Calculated results with some random noise added

Si substituting for Hf immediately neighbouring substitutional Nb on the Hf site in monoclinic HfO2 was studied in approximate HSE06 (remark: some electrons of Si_Hf(-2) may be the host's own), where its binding energy (positive if they attract) (Fermi level at the conduction band's bottom) equals -0.41 eV.